Compound  Space group  Theory  Poisson coefficient
ordered Ga0.25Al0.75N  P-43m  ML-r²SCAN  0.246
Nb2VIn3O12  P3m1  ML-r2SCAN+U  0.351